Crystal & Symmetry & Method & Remark & Predicted energy band gap [eV] \\
\hline
Nd2O2(SO4) & C2/c & ML-r2SCAN+rVV10 & 4f levels left out & 5.72 \\
Ti8PdW2 & R-3 & ML-rev-vdW-DF2 & - & 0.00 \\
ClEuO3Ti & C2/m & ML-r²SCAN & - & 0.37 \\
Be2Cs8F16Pt & Aea2 & ML-r²SCAN & - & 3.15 \\